Surrogate-model predictions for materials that may not exist (not first-principles results)

| compound | space group | system | functional | specific surface energy [J m⁻²] |
|---|---|---|---|---|
| MgCu₂Ge₂ | I4/mmm | (1 0 3) face | ML-DFT-r2SCAN | 0.76 |
| Ti₂₂Cr₃Ge₆C₃N₁₈ | P3m1 | (112̄0) face | ML-DFT-r2SCAN | 2.11 |
| CaCr₂Se₄ | P2/m | (0 0 1) face | ML-DFT-r2SCAN | 0.65 |
| ScErOs₂ | I4/mmm | (1 1 6) face | ML-DFT-r2SCAN | 1.85 |